Compound; Theory; Remark; Static dielectric constant
melt-quenched amorphous Si0.39Ti0.28Al0.25B0.08Ox; ML-r2SCAN meta-GGA; a learned potential made the glass; 7.5
amorphous In79Nb21 oxide; ML-r2SCAN meta-GGA; a learned potential made the glass; 18.9